Estimates, from a fitted model

Columns: ML-estimated coefficient of linear thermal expansion [ppm/°C]; ML-estimated modulus of rigidity [GPa]; ML-estimated bulk modulus K [GPa]; ML-estimated Debye temperature [kelvin]
MnCa2S4 (P-421c) 14.3, 24.6, 52, 320
Cd3N2 14.0, 41.5, 112, 280
CsNaPbCl4 33.4, 8.4, 15.4, 160
TiSi6P6O5 5.5, 36.5, 56, 470
Y2Ti4Sn2Se2S11 12.7, 26.5, 45.2, 280
FeMgGeO4 7.3, 68, 157, 560
Ti4BaNd6O18 10.6, 79, 156, 460
Ru0.6Pt0.4 7.7, 151, 293, 410
AlZrW2C2 7.7, 126, 234, 450
AuAgO2 8.8, 21.2, 80, 190